| compound | space group | theory | predicted E$_g$^dir [eV] |
|---|---|---|---|
| K$_2$PaBr$_4$O$_2$ | C2/m | ML-r2SCAN+rVV10 | 1.99 |